{"formula": "RbCl(100) grown on RbI(110)", "xc": "ML-r2SCAN+rVV10", "shortest distance across the interface [Å]": 3.3}
{"formula": "Ni2Si(101) grown on NaH(100)", "xc": "ML-r2SCAN+rVV10", "shortest distance across the interface [Å]": 1.6}
{"formula": "ZnSnAs2(100) grown on BaWO4(001)", "xc": "ML-r2SCAN+rVV10", "shortest distance across the interface [Å]": 2.2}
{"formula": "Pt2Ge3(100) grown on GeSe(100)", "xc": "ML-r2SCAN+rVV10", "shortest distance across the interface [Å]": 2.5}
{"formula": "Ag2SiO3(010) grown on ThCl4(101)", "xc": "ML-r2SCAN+rVV10", "shortest distance across the interface [Å]": 2.1}
{"formula": "InSb(100) grown on CrN(100)", "xc": "ML-r2SCAN+rVV10", "shortest distance across the interface [Å]": 2.4}
{"formula": "PdHg(110) grown on MgAl2Se4(0001)", "xc": "ML-r2SCAN+rVV10", "shortest distance across the interface [Å]": 3.0}
{"formula": "Y2MoO6(100) grown on WC(11-20)", "xc": "ML-r2SCAN+rVV10", "shortest distance across the interface [Å]": 1.9}
{"formula": "Fd-3m Pd13Te3(111) on P63/mmc SrIn2P2(0001), fit 2", "xc": "ML-r2SCAN+rVV10", "shortest distance across the interface [Å]": 2.5}
{"formula": "CdF2(110) grown on RbAgO(100)", "xc": "ML-r2SCAN+rVV10", "shortest distance across the interface [Å]": 2.2}
{"formula": "cubic ZnS(111)A grown on CaO2(001)", "xc": "ML-r2SCAN+rVV10", "shortest distance across the interface [Å]": 2.1}
{"formula": "BiOF(001) grown on Sr2In2O5(100)", "xc": "ML-r2SCAN+rVV10", "shortest distance across the interface [Å]": 2.1}
{"formula": "Pm-3m TmIn3(100) on C2/c Y2MoO6(110)", "xc": "ML-r2SCAN+rVV10", "shortest distance across the interface [Å]": 2.1}
{"formula": "K2PtCl4(100) grown on GeAsSe(001)", "xc": "ML-r2SCAN+rVV10", "shortest distance across the interface [Å]": 3.4}
{"formula": "YZn(100) grown on cubic ZnS(110)", "xc": "ML-r2SCAN+rVV10", "shortest distance across the interface [Å]": 2.6}
{"formula": "Cs2S3(010) grown on SrSn(010)", "xc": "ML-r2SCAN+rVV10", "shortest distance across the interface [Å]": 2.9}
{"formula": "tetragonal ZrO2(001) grown on MgTe2(110)", "xc": "ML-r2SCAN+rVV10", "shortest distance across the interface [Å]": 2.0}
{"formula": "CsS(101) grown on CaTi2O4(001), fit 2", "xc": "ML-r2SCAN+rVV10", "shortest distance across the interface [Å]": 2.5}
{"formula": "MgO(100) grown on SnSe2(0001)", "xc": "ML-r2SCAN+rVV10", "shortest distance across the interface [Å]": 3.1}
{"formula": "TiN(100) grown on Ba2TiSi2O8(100)", "xc": "ML-r2SCAN+rVV10", "shortest distance across the interface [Å]": 1.9}
{"formula": "W2C(010) grown on NbB(111), fit 3", "xc": "ML-r2SCAN+rVV10", "shortest distance across the interface [Å]": 1.9}
{"formula": "ZrNi3(0001) grown on hexagonal MoTe2(0001), fit 2", "xc": "ML-r2SCAN+rVV10", "shortest distance across the interface [Å]": 2.5}
{"formula": "Co2MnGe(100) grown on KMgF3(100)", "xc": "ML-r2SCAN+rVV10", "shortest distance across the interface [Å]": 2.2}
{"formula": "P2/c ZnWO4(110) on Pmc21 AlGaN2(100) [wurtzite (11-20)]", "xc": "ML-r2SCAN+rVV10", "shortest distance across the interface [Å]": 1.8}